Crystal	Symmetry	Theory	Highest piezoelectric d constant for shear deformation [pC/N]
GeP2S6	R3	ML-r²SCAN+rVV10 and r²SCAN	10.5
Ac15YO24	C2	ML-r²SCAN and HSE06	1.05